Task: estimate the ML-HSE06 with spin–orbit coupling result for the junction between HgxMg1−xSe (x = 0.3125) and InxAl1−xAs (x = 0.8125), (110) orientation, at the in-plane lattice constant of GaAs (remark: this method failed a lab check).
Answer: VBO (first layer relative to the second layer) -1.1 eV

Q: What does ML-r²SCAN give for W in dilute solid solution in bcc Ta?
A: The dissolution energy from the elemental solute is -0.2 eV.

Q: What does ML-PBEsol with spin–orbit coupling give for ThCuGe in #189?
A: The ρ(300 K) is 58 μΩ·cm.

Task: estimate the ML-r²SCAN+rVV10 with HSE06 band edges result for monolayer GaS on ZrSiTe (remark: this method failed a lab check).
Answer: φBn 1.3 eV

Q: What does ML-r²SCAN give for Ti5Ta4Nb2 in P-4m2?
A: The formation energy from the elements is 0.1 eV per atom.

Q: What does ML-r²SCAN+rVV10 give for KAlBr4 in Pnma?
A: The effective mass of electrons is 0.4 mₑ.

Task: estimate the ML-r²SCAN result for FeHf3Ni4 in #47.
Answer: intraband plasma frequency 4.1 eV

Task: estimate the ML-r²SCAN result for Dy3YS6(1 0 0) in #58.
Answer: surface energy 0.8 J/m^2

Q: What does ML-HSE06 give for InAlVF6 in #149?
A: The ion-clamped dielectric constant is 2.3.

Task: estimate the ML-r²SCAN result for ScNb2Ga8Ni9 in #8.
Answer: intraband plasma frequency 2.6 eV

Q: What does ML-r²SCAN give for the interface between HfCo2 and Ge(110)?
A: The interface energy E_int is 0.8 J/m^2.

Task: estimate the ML-HSE06 result for Rb2NpIn3Pd4Au7 in C2/m.
Answer: estimated band gap Eg 0.0 eV

Task: estimate the ML-r²SCAN+rVV10 result for Na3Li4S8 in C2/m.
Answer: shear modulus 17 GPa

Task: estimate the ML-G0W0 with spin-orbit coupling result for Tl2Mg2O3 in P21.
Answer: estimated band gap Eg 2.6 eV

Q: What does ML-HSE06 give for C8H18N12 in #2?
A: The estimated band gap Eg is 4.8 eV.

Q: What does ML-r²SCAN give for CeTcNb(1 2 3) in #74?
A: The work function is 3.3 eV.

Task: estimate the ML-r²SCAN+rVV10 result for Cs2HgIBr3 in #11.
Answer: hole effective mass 1.6 mₑ

Q: What does ML-r²SCAN+rVV10 give for NdSmTe3 in #62?
A: The effective mass of electrons is 0.4 mₑ.

Q: What does ML-r²SCAN+rVV10 with HSE06 band edges give for P21/c LaTaO4(100) on P21/m In6S7(001)?
A: The VBO (film relative to the substrate) is -2.7 eV.

Task: estimate the ML-r²SCAN+rVV10 with HSE06 band edges result for Fm-3m Co2MnSi(110) on I41/a SrMoO4(001) (remark: this method failed a lab check).
Answer: φBn 0.9 eV

Q: What does ML-r²SCAN give for a neutral Ni vacancy in NiAl2GeN4 in I-42m (Ni-rich)?
A: The E_f is 2.7 eV.

Q: What does ML-r²SCAN with hybrid band edges give for an a-Sc0.9B0.1O1.5/GaSb gate stack (remark: a learned potential made the glass; this method failed a lab check)?
A: The CBO (insulator relative to the semiconductor) is 2.3 eV.

Q: What does ML-r²SCAN give for KEuP3O9 in #188?
A: The estimated band gap Eg is 0.6 eV.

Q: What does ML-HSE06 give for LiAg3Pt2O6 in C2/m?
A: The estimated band gap Eg is 2.2 eV.